Within ML-r2SCAN meta-GGA, Pt7Co5V3 (space group F-43m) is found to have a zero-point energy (ZPE) of 29.6 meV atom⁻¹.
Within ML-r2SCAN meta-GGA, marcasite NaO2 is found to have a zero-point energy (ZPE) of 56.6 meV atom⁻¹.
Within ML-r2SCAN meta-GGA, GaDyO3 (space group P63cm) is found to have a zero-point energy (ZPE) of 64.2 meV atom⁻¹.
LiSr4Si4N8F (space group P4nc) was studied in ML-r2SCAN meta-GGA, where its zero-point energy (ZPE) equals 81 meV atom⁻¹.